Estimated by a model fitted to DFT

Within ML-hybrid DFT (HSE06), Mn on Hf's site next to Ni on Hf's site in HfO2 (Pca21) (remark: shallow levels aren't counted) is found to have a (-1/0) CTL above the VBM of 1.57 eV. Within surrogate hybrid DFT (HSE06), Nb substituting for Zr neighboring C substituting for Zr in monoclinic ZrO2 (#14) (remark: shallow levels aren't counted) is found to have a (-4/-3) CTL above the VBM of 4.91 eV. S on O's site next to W on Sc's site in cubic Sc2O3 (Ia-3) was studied in surrogate hybrid DFT (HSE06) (remark: shallow levels aren't counted), where its (+2/+3) CTL above the VBM equals 2.38 eV. Within estimated hybrid DFT (HSE06), an O interstitial neighboring Cl substituting for Si in 4H-SiC (remark: shallow levels aren't counted) is found to have a (+1/+3) CTL above the VBM of 0.14 eV. Within ML-predicted hybrid DFT (HSE06), Zn substituting for Al neighboring Fe substituting for Al in α-Al2O3 (#167) (remark: shallow levels aren't counted) is found to have a (-1/0) CTL above the VBM of 1.67 eV. A F interstitial neighboring Cl substituting for S in 2H-MoS2 (#194) was studied in surrogate hybrid DFT (HSE06) (remark: shallow levels aren't counted), where its (-1/0) CTL above the VBM equals 1.36 eV. Within ML-predicted hybrid DFT (HSE06), a vacant O site neighboring Ag substituting for In in bixbyite In2O3 (remark: shallow levels aren't counted) is found to have a (+1/+2) CTL above the VBM of 0.39 eV. Ag on Si's site next to Pd on Si's site in diamond cubic Si (Fd-3m) was studied in estimated hybrid DFT (HSE06) (remark: shallow levels aren't counted), where its (0/+1) CTL above the VBM equals 0.32 eV.